Machine-learning estimates, not calculations

α-quartz SiO2 in P3221, substitutional Al on the Si site as a nearest neighbour of a single Ca atom replacing Si / surrogate HSE06 (remark: shallow levels aren't counted) / transition level above valence band (+1/0): 1.11 eV
θ-Al2O3, Fe substituting for Al paired with a Cu interstitial / ML-HSE06 (remark: shallow levels aren't counted) / transition level above valence band (+2/+1): 2.05 eV
monoclinic HfO2, Ba replacing a Hf atom paired with a Hf atom at an interstitial site / surrogate HSE06 (remark: shallow levels aren't counted) / ε(-2/-3) − E_V: 5.68 eV
diamond cubic Si, nearest-neighbour configuration of interstitial Mn and Ge at a site normally held by Si / ML-predicted HSE06 (remark: shallow levels aren't counted) / E(+1/0) − E_VBM: 1 eV